Machine-learning estimates, not calculations

Calculations on a film of cobalt aluminide (110) on hexagonal niobium nitride (101̄2) with estimated r2SCAN+rVV10 yield a work of separation of 3.69 J/m².